# Values estimated by a neural network for known or invented materials (not first-principles results)

Calculations on the Hg0.375Cd0.625S/In0.625Al0.375As0.8125Sb0.1875 interface, pseudomorphic on InP(001) with ML-HSE06+SOC (remark: this method failed a lab check) yield a conduction band offset of In0.625Al0.375As0.8125Sb0.1875 with respect to Hg0.375Cd0.625S of 0.67 eV.
With ML-r2SCAN+rVV10, we obtain for the Sn4Sb2TeSe(101) surface (Fmm2) a work function Φ of 4.41 eV.
Calculations on La3Ga2Cu8Pt (C2/c) with ML-r²SCAN yield a bulk elastic modulus of 96 GPa.
With ML-r2SCAN+rVV10 with HSE06 band edges, we obtain for fcc Pt(110) on a trigonal Ge2Sb2Te5(0001) substrate (remark: this method failed a lab check) an electron injection barrier of 0.19 eV.
With ML-r2SCAN+rVV10, we obtain for amorphous Nb81Te19 oxide (remark: a learned potential made the glass) a formation energy per atom of -2.55 eV per atom.
With ML-r2SCAN+rVV10, we obtain for amorphous Ag89Al11 oxide (remark: a learned potential made the glass) a Young's modulus (Y) of 63 GPa.
With ML-r2SCAN+rVV10 with HSE06 band edges, we obtain for cubic LaRu2(111) on a tetragonal Ga2AsP(100) [zincblende (110)] substrate (remark: this method failed a lab check) an electron injection barrier of 1.07 eV.
Calculations on WMoO6 (Amm2) with ML-r²SCAN yield a m_e* of 0.54 m0.